intermetallic MoNb2Re (space group F-43m, no. 216)
functional: ML-DFT-r2SCAN
predicted bandgap energy: 0.0 eV

Ta72MnGe23N24 (space group Fmm2, no. 42)
functional: ML-DFT-r2SCAN
formation energy: -0.7 eV per atom